Approximate values from a learned model for known or invented materials (not first-principles results).

Calculations on the ZrOS(110) (P2_13)/NdBO3(011) (Pnma) heterojunction with ML-r2SCAN+rVV10 with HSE06 band edges (remark: 4f levels left out) yield a VBO (ZrOS relative to NdBO3) of 1.27 eV.

Calculations on the CaO(100) (Fm-3m)/TaON(100) (P2_1/c) heterojunction with ML-r2SCAN+rVV10 with HSE06 band edges yield a VBO (CaO relative to TaON) of 1.46 eV.

With ML-r2SCAN+rVV10 with HSE06 band edges, we obtain for Pm-3m CsPbF3(100) on Fm-3m BaSe(100) a VBO (CsPbF3 relative to BaSe) of -0.60 eV.

With ML-r2SCAN+rVV10 with HSE06 band edges, we obtain for the Mg2Sn(111) (Fm-3m)/SrZnO2(101) (Pnma) heterojunction a VBO (Mg2Sn relative to SrZnO2) of 3.58 eV.

With ML-r2SCAN+rVV10 with HSE06 band edges, we obtain for P-4m2 InGaP2(112) [zincblende (110)] on Pmn21 Te2SO7(010) a VBO (InGaP2 relative to Te2SO7) of 3.86 eV.

With ML-r2SCAN+rVV10 with HSE06 band edges, we obtain for Fm-3m BaTe(100) on Pbca HfO2(001), fit 3 a VBO (BaTe relative to HfO2) of 3.31 eV.

With ML-r2SCAN+rVV10 with HSE06 band edges, we obtain for the HfSiO4(110) (I4_1/amd)/Si2N2O(110) (Cmc2_1) heterojunction, fit 3 a VBO (HfSiO4 relative to Si2N2O) of -2.33 eV.

With ML-r2SCAN+rVV10 with HSE06 band edges, we obtain for the MgI2(0001) (P-3m1)/SiSe2(010) (Ibam) heterojunction a VBO (MgI2 relative to SiSe2) of -0.46 eV.

With ML-r2SCAN+rVV10 with HSE06 band edges, we obtain for Fm-3m Mg2Ge(111) on P63mc PbI2(0001) [4H polytype] a VBO (Mg2Ge relative to PbI2) of 2.79 eV.

With ML-r2SCAN+rVV10 with HSE06 band edges, we obtain for the LaN(100) (Fm-3m)/Cs2SnCl6(100) (Fm-3m) heterojunction a VBO (LaN relative to Cs2SnCl6) of 3.23 eV.

With ML-r2SCAN+rVV10 with HSE06 band edges, we obtain for the SnSe2(0001) (P-3m1)/CaF2(110) (Fm-3m) heterojunction a VBO (SnSe2 relative to CaF2) of 2.36 eV.

With ML-r2SCAN+rVV10 with HSE06 band edges, we obtain for the BN(0001) (P6_3/mmc)/FeSe2(001) (Pnnm) heterojunction a VBO (BN relative to FeSe2) of -1.36 eV.

With ML-r2SCAN+rVV10 with HSE06 band edges, we obtain for the Bi2O2Se(103) (I4/mmm)/BAs(100) (F-43m) heterojunction a VBO (Bi2O2Se relative to BAs) of -1.29 eV.

With ML-r2SCAN+rVV10 with HSE06 band edges, we obtain for the InGaSb2(100) (P-4m2) [zincblende (110)]/Li3P(0001) (P6_3/mmc) heterojunction a VBO (InGaSb2 relative to Li3P) of 0.52 eV.

With ML-r2SCAN+rVV10 with HSE06 band edges, we obtain for the AgIn5Se8(001) (P-42m)/RbLuO2(0001) (R-3m) heterojunction a VBO (AgIn5Se8 relative to RbLuO2) of -0.76 eV.

With ML-r2SCAN+rVV10 with HSE06 band edges, we obtain for the KNdS2(0001) (R-3m)/Ba2ZrO4(110) (I4/mmm) heterojunction (remark: 4f levels left out) a VBO (KNdS2 relative to Ba2ZrO4) of 2.33 eV.

With ML-r2SCAN+rVV10 with HSE06 band edges, we obtain for the GaN(11-20) (P6_3mc)/ZnPtF6(01-12) (R-3) heterojunction a VBO (GaN relative to ZnPtF6) of 1.33 eV.

Calculations on the Ga2AsP(100) (P-4m2) [zincblende (110)]/InGaO3(10-11) (R-3c) heterojunction, fit 2 with ML-r2SCAN+rVV10 with HSE06 band edges yield a VBO (Ga2AsP relative to InGaO3) of 2.96 eV.

Calculations on the CeO2(110) (Fm-3m)/Sr3P4(110) (Fdd2) heterojunction with ML-r2SCAN+rVV10 with HSE06 band edges yield a VBO (CeO2 relative to Sr3P4) of -2.45 eV.

Calculations on the MgCl2(0001) (P-3m1)/AlP(100) (F-43m) heterojunction with ML-r2SCAN+rVV10 with HSE06 band edges yield a VBO (MgCl2 relative to AlP) of -3.75 eV.

With ML-r2SCAN+rVV10 with HSE06 band edges, we obtain for the SrF2(110) (Fm-3m)/CdZnTe2(100) (P-4m2) [zincblende (110)] heterojunction, fit 3 a VBO (SrF2 relative to CdZnTe2) of -4.85 eV.

Calculations on the Al4CO4(010) (Cmc2_1)/CsHgF3(100) (Pm-3m) heterojunction with ML-r2SCAN+rVV10 with HSE06 band edges yield a VBO (Al4CO4 relative to CsHgF3) of 0.35 eV.

Calculations on the ZnF2(100) (P4_2/mnm)/Bi2TeO6(010) (Cmce) heterojunction with ML-r2SCAN+rVV10 with HSE06 band edges yield a VBO (ZnF2 relative to Bi2TeO6) of -1.48 eV.

With ML-r2SCAN+rVV10 with HSE06 band edges, we obtain for P-3m1 La2O2S(01-11) on Fm-3m NaI(110) a VBO (La2O2S relative to NaI) of 0.14 eV.

Calculations on P4/nmm NaMgAs(101) on I-42d CuBS2(110) with ML-r2SCAN+rVV10 with HSE06 band edges yield a VBO (NaMgAs relative to CuBS2) of 1.65 eV.

Calculations on Pmc21 InGaN2(100) [wurtzite (11-20)] on R-3c InF3(01-12) with ML-r2SCAN+rVV10 with HSE06 band edges yield a VBO (InGaN2 relative to InF3) of 3.93 eV.

With ML-r2SCAN+rVV10 with HSE06 band edges, we obtain for the GaN(10-10) (P6_3mc)/Nd2SiO5(100) (P2_1/c) heterojunction (remark: 4f levels left out) a VBO (GaN relative to Nd2SiO5) of 1.51 eV.

Calculations on the Mg2Si(110) (Fm-3m)/YAlO3(100) (Pnma) heterojunction, fit 2 with ML-r2SCAN+rVV10 with HSE06 band edges yield a VBO (Mg2Si relative to YAlO3) of 4.66 eV.

Calculations on the AgI(110) (F-43m)/Si3N4(10-10) (P31c) heterojunction, fit 2 with ML-r2SCAN+rVV10 with HSE06 band edges yield a VBO (AgI relative to Si3N4) of 1.02 eV.

With ML-r2SCAN+rVV10 with HSE06 band edges, we obtain for the SrO(100) (Fm-3m)/RbLuSe2(10-14) (R-3m) heterojunction a VBO (SrO relative to RbLuSe2) of -1.67 eV.

With ML-r2SCAN+rVV10 with HSE06 band edges, we obtain for the OsSi(110) (P2_13)/CuGaSe2(110) (I-42d) heterojunction a VBO (OsSi relative to CuGaSe2) of 0.81 eV.

With ML-r2SCAN+rVV10 with HSE06 band edges, we obtain for the YNiSb(110) (F-43m)/AlF3(10-14) (R-3c) heterojunction, fit 2 a VBO (YNiSb relative to AlF3) of 7.04 eV.